Estimates, from a fitted model

ML-estimated atomic volume [Å³]
KBe₄SbO₇ 10.0
Cs₃LaMg₂Cl₁₀ 30
RbLuH2S2O9 13.3
Rb₄Na₂TeO₆ 18.4
Ca₀.₉₇Er₀.₀₃F₂.₀₂₄ 13.6
Na2Co3As4O14 12.4
SrY₃AgS₆ 23
Li₃InI₆ 34
Sn₂PH₅N₆SO₇ 11.9
K₂Be₃Fe₂F₁₂ 13.0
RhCr 13.3
CaGaF₆ 14.2
YKO₂ 15.9
CsZr2Se6 30
SrSc₂NiO₅ (Pnma) 11.9
KMgAs₂H₅C₂O₆ 12.6
Sr₅Er₈Zn₄O₂₁ 13.2
Al2Te2Br5.6Cl1.4 33
BaNa2Zn(VO4)2 13.7
RbZnFeF₆ 14.5
GeH₇C₃NO₅Cl 10.4
Na₂TiMg₂GeO₇ 11.9
AuC₂FH₈N₄O₂ (C2/c) 9.8
K₂BH₄O₄F 11.2
KCd₁₀.₄Pb₂.₆ (Fm3̄c) 25
InNi5 12.3
FeSb2H8S4N4 14.2
C8H20Ga6MnAg2 11.3
AlH2C3S 13.7
C₆H₃ONBrF₃ 12.4
Cs₂Cd₃Te₃.₉₅S₀.₀₅ 37
K₃RbP₂Se₆F₂ 28